Output of a DFT surrogate for known or invented materials (not simulated directly)

ML-HSE06 with spin-orbit coupling run on Cu7In7Cd14GeS29 [P2_1/c] finished: estimated electronic band gap = 1.27 eV
ML-DFT-HSE06 run on Zn2WMoN4 [P-6m2] finished: estimated electronic band gap = 0.69 eV
ML-GW (G0W0@r2SCAN) run on Ca3CsSiAs [P-42_1m] finished: estimated electronic band gap = 1.73 eV
ML-DFT-HSE06 run on MnCaSrTe3 [Cmcm] finished: estimated electronic band gap = 2.19 eV
an ML model of an optimally tuned hybrid with spin-orbit coupling run on VHgAgO4 [Fdd2] finished: estimated electronic band gap = 2.93 eV
ML-DFT-HSE06 run on Pt2Hg2Ag6ZnSr2 [P4mm] finished: estimated electronic band gap = 0.00 eV
ML-DFT-HSE06 run on K5Li5GeMn4Se10 [Cm] finished: estimated electronic band gap = 2.33 eV
ML-DFT-HSE06 run on BaSe (barium selenide) [R-3m] finished: estimated electronic band gap = 2.78 eV
ML-DFT-HSE06 run on BaNaSiSbO6 [P4/nmm] finished: estimated electronic band gap = 3.13 eV
ML-GW (G0W0@HSE06) run on Zn3BeMgTm2S8 [P2_1/m] (remark: 4f levels left out) finished: estimated electronic band gap = 3.84 eV
ML-DFT-HSE06 run on CaTi3N4 [R-3m] finished: estimated electronic band gap = 0.00 eV
ML-DFT-HSE06 run on Na2MnCl6 [R-3] finished: estimated electronic band gap = 2.42 eV
ML-GW (G0W0@r2SCAN) run on InHg2LiS4 [I-4] finished: estimated electronic band gap = 1.91 eV
ML-DFT-HSE06 run on Co9W12O2H2S24F16 [P3] finished: estimated electronic band gap = 1.65 eV
ML-G0W0 with spin-orbit coupling run on Co2Al3Sr3O11 [R3] finished: estimated electronic band gap = 2.51 eV
ML-DFT-HSE06 run on CaAs4 [P4_12_12] finished: estimated electronic band gap = 1.55 eV
ML-DFT-HSE06 run on ZnBa3N [C2/m] finished: estimated electronic band gap = 0.00 eV
ML-DFT-HSE06 run on CaLa2MgO5 [P1] finished: estimated electronic band gap = 4.78 eV
ML-DFT-HSE06 run on AuAsSe [Pca21] finished: estimated electronic band gap = 0.77 eV
ML-DFT-HSE06 run on SrPdReSn [R3m] finished: estimated electronic band gap = 0.00 eV
ML-DFT-HSE06 run on Ba6Tl3As3I4O10 [P21/c] finished: estimated electronic band gap = 3.58 eV
ML-DFT-HSE06 run on K3As [P63/mmc] finished: estimated electronic band gap = 0.63 eV
ML-PBE0 run on InGa7Si8O28 [P1] finished: estimated electronic band gap = 6.35 eV
ML-DFT-HSE06 run on Sc3BiO6 [P2/c] finished: estimated electronic band gap = 3.59 eV
ML-DFT-HSE06 run on TaSnAlO6 [P2] finished: estimated electronic band gap = 4.80 eV
ML-DFT-HSE06 run on ReCu2Br6 [P2_1/c] finished: estimated electronic band gap = 2.04 eV
ML-DFT-HSE06 run on B12H17NO4 [C2/c] finished: estimated electronic band gap = 5.85 eV
ML-DD-RSH-CAM with spin-orbit coupling run on Ca3SeO6 [P2_1/c] finished: estimated electronic band gap = 6.76 eV
ML-DFT-HSE06 run on CuBa2NSe [P4/mmm] finished: estimated electronic band gap = 0.56 eV
ML-DFT-HSE06 run on Zn4WTi5 [P4/mmm] finished: estimated electronic band gap = 0.00 eV
ML-DFT-HSE06 run on ZnCdSe2 [P-4m2] finished: estimated electronic band gap = 1.84 eV
ML-DFT-HSE06 run on Be2Al3BiIrO12 [P4/mmm] finished: estimated electronic band gap = 0.98 eV